All results below come from a machine-learned surrogate that estimates what the named method would give; none is a calculation or measurement. Some random noise has been added.

Estimated r2SCAN predicts the dopant segregation energy (positive if the dopant prefers the semiconductor interior to every interface site) for the Al_Si substitutional defect at the interface between Nb$_{3}$Ge and Si(111) (remark: an idealized interface) to be -1.4 eV.
Note that the estimated r2SCAN best-site segregation energy (interface minus semiconductor interior) for an extra fluorine atom between lattice sites at the interface that SiGe(100) forms with RhSi (remark: an idealized interface) is about -0.66 eV.
If you need the segregation energy per dopant atom for a single vanadium interstitial at the interface of Ge(100) with an overlayer of V$_{3}$Si (A15) (remark: an idealized interface), estimated r2SCAN gives -3.3 eV.
For a system consisting of one magnesium atom in place of a host Ge atom located at the Ge(100)/Hf boundary (remark: an idealized interface), the estimated r2SCAN best-site segregation energy is -2.6 eV.
For one nitrogen atom in an interstitial position where Y$_{3}$Si$_{5}$ meets Ge(110) (remark: an idealized interface), the best-site segregation energy at the estimated r2SCAN level of theory is -3.39 eV.
Entry for arsenic at a site normally held by Si in the interfacial region of Au/Si(100) (remark: an idealized interface): estimated r2SCAN segregation energy (best interface site versus semiconductor bulk, negative values favour pile-up) = -0.7 eV.
Estimated r2SCAN puts the interfacial dopant segregation energy for a single indium atom replacing Ge located at the Ge(110)/ScCu boundary (remark: an idealized interface) at about -1.1 eV.
Entry for the Pd (fcc)/Si(111) heterointerface hosting one fluorine atom in an interstitial position (remark: an idealized interface): estimated r2SCAN bulk-to-interface transfer energy (dopant energy at the best interface site minus that in the semiconductor) = about -0.9 eV.
In the case of a substitutional arsenic atom where NiGe (MnP type) meets SiGe(100) (remark: an idealized interface), the segregation energy (negative when the best interface site is more stable than a site inside the semiconductor) from estimated r2SCAN is -0.9 eV.
Result for the Y$_{2}$Au/Si(100) interface with selenium substituting for Si (remark: an idealized interface), estimated r2SCAN level, segregation energy (dopant energy at the best interface site minus that inside the semiconductor): -4.2 eV.
Entry for an interstitial chlorine atom where Nb$_{5}$Si$_{3}$ meets Ge(111) (remark: an idealized interface): estimated r2SCAN segregation energy (energy change on moving the dopant from inside the semiconductor to its most stable interface site) = -2.84 eV.
If estimated r2SCAN is used for an extra zinc atom between lattice sites at the interface between a-Y$_{0.6}$B$_{0.4}$O$_{1.5}$ and Si(100) (remark: an idealized interface; a learned potential made the glass), the resulting best-site segregation energy is -0.80 eV.
What does estimated r2SCAN give for the segregation energy (final minus initial energy as the dopant leaves the semiconductor interior for the best interface site) of an extra tantalum atom between lattice sites at an interface site in the La/Si(100) stack (remark: an idealized interface)? -1.9 eV.
The interface segregation energy (referenced to the dopant inside the semiconductor, negative if the best interface site attracts it) for an interface between YB$_{12}$ (relaxed from COD 2310102) and Si(110) containing selenium substituting for Si (remark: an idealized interface), according to estimated r2SCAN, is -2.38 eV.
This section concerns AuCu (relaxed from COD 9004223) on Ge(100) with a single sulfur interstitial at the interface (remark: an idealized interface), whose energy of segregation (dopant at the optimal interface site minus dopant in the semiconductor) in estimated r2SCAN is -1.7 eV.
